Machine-learning estimates (not calculations)

Q: What does ML-r²SCAN give for a dilute Ti solute in Pd in Fm-3m?
A: The solution enthalpy referenced to the pure solute element is -3.23 eV.

Q: What does ML-r²SCAN with HSE06 band edges give for Fe on Li's site in Li3BN2 in P21/c (remark: further charges may be stable)?
A: The trap level Et − Ev (+/0) is 2.98 eV.